a (0001)-oriented BiBSe3 surface in R-3, rhombohedral was studied in ML-r²SCAN+rVV10, where its E_vac − E_VBM equals 5.83 eV.